Values estimated by a neural network.

ML-hybrid DFT (HSE06) run on HfBa3F10 (Cmcm, No. 63), K incorporated on the Ba sublattice (K_Ba) (remark: further charges may be stable) finished: (0/-1) charge transition level above the VBM = 1.3 eV